Estimated by a model fitted to DFT

Crystal & Space group & Case & Theory & Binding energy (positive if they attract) (W_Ge(0) + Li_i(+1) → W_Ge–Li_i(+1)) [eV] \\
\hline
rutile GeO₂ & P4₂/mnm & lithium in an interstitial position complexed with tungsten incorporated on the germanium sublattice & ML-HSE06 & 0.24 \\